Estimates for ideal, clean interfaces

We ran estimated r2SCAN+rVV10 on Fm-3m Rh(100) on Pm-3m ThTe(110) and found that its work of separation (WoS) is 3.97 J/m^2.
We ran estimated r2SCAN+rVV10 on a HoAs(100)/Na3P(0001) junction (remark: this method failed a lab check: work of separation) and found that its work of separation (WoS) is 0.62 J/m^2.
We ran estimated r2SCAN+rVV10 on a SrNbO3(100)/cubic SrZrO3(110) junction (remark: this method failed a lab check: work of separation) and found that its work of separation (WoS) is 2.93 J/m^2.
We ran estimated r2SCAN+rVV10 on a PtGe2(110)/ScPdSb(100) junction (remark: this method failed a lab check: work of separation) and found that its work of separation (WoS) is 1.59 J/m^2.